Properties predicted by machine learning for real and hypothetical materials (not first-principles results)

β-Al0.5Ga1.5O3/β-AlIn0.5Ga0.5O3 heterostructure (substrate: β-Al0.25Ga1.75O3(010)) | an ML model of a dielectric-dependent hybrid+SOC (remark: this method failed a lab check) | conduction band step from β-Al0.5Ga1.5O3 to β-AlIn0.5Ga0.5O3 -0.49 eV